Estimated by a model fitted to DFT

bixbyite Sc2O3, Cu interstitial directly beside Ga on the Sc sublattice / ML-predicted HSE06 (remark: shallow levels aren't counted) / location of ε(+2/+1) above the valence band edge 2.4 eV
silicon, Cr_i defect immediately neighbouring an extra Cu atom between lattice sites / surrogate HSE06 (remark: shallow levels aren't counted) / +1/0 level, VBM-referenced 1.07 eV